Estimates only: a machine-learned model predicted what each named method would give, and no value below is a calculation or measurement. Some random noise has been added.

This section concerns interstitial Ni in the interfacial region of Mo3Ge (A15)/Si(111) (remark: an idealized interface), whose best-site segregation energy (interface minus semiconductor interior) in ML-estimated r2SCAN is -2.0 eV.
Using ML-estimated HSE06, we find that the capture energy (drop in energy on adding one neutral interstitial to the neutral cluster) for a vacant site bordered by one Te in substitutional positions in Si after capturing interstitial H is about 2.51 eV.
The ML-estimated HSE06 number for the binding energy (cost of moving the two defects far apart, all species neutral) of the nearest-neighbour pair of Si on the Ga sublattice and substitutional Br on the As site in GaAs is about -0.3 eV.
The solute segregation energy (energy with the dopant at its preferred interface site less that with it in the semiconductor) that ML-estimated r2SCAN assigns to N at a site normally held by Si at the buried interface of Zr2Si-covered SiGe(110) (remark: an idealized interface) is about -2.91 eV.
The ML-estimated r2SCAN number for the energy of segregation (dopant at the optimal interface site minus dopant in the semiconductor) of an extra H atom between lattice sites located at the SiGe(001)/alpha-FeSi2 boundary (remark: an idealized interface) is -1.4 eV.
The ML-estimated r2SCAN data give the interface segregation energy (referenced to the dopant inside the semiconductor, negative if the best interface site attracts it) for a single Hf interstitial at the junction of Sr and Si(110) (remark: an idealized interface) as -1.2 eV.
Turning to a film of RuAl(110) on MgAl2O4(001) (spinel structure) with Cl at 0.50 monolayer coverage at the interface (remark: this method failed a lab check: a work of adhesion's change between two substrates), the ML-estimated r2SCAN+rVV10 film-substrate work of separation (including relaxation, with the impurity remaining on the surface where it is more stable) amounts to 0.3 J/m².
At the ML-estimated HSE06 level, the pairwise binding energy for substitutional Ge on the Zr site adjacent to substitutional Bi on the O site in monoclinic ZrO2 (remark: all defects neutral) is about 2.3 eV.
For the pairwise binding energy for interstitial Ni directly beside N substituting for Te in zinc-blende CdTe (remark: all defects neutral), the ML-estimated HSE06 value is 1.8 eV.
